MnInSnCl5 (space group C2) was studied in ML-r2SCAN+rVV10, where its predicted lowest direct energy gap with spin–orbit effects equals 2.91 eV. Within ML-HSE06, Na2SnCl6 (space group Cmmm) is found to have a predicted lowest direct energy gap with spin–orbit effects of 4.11 eV.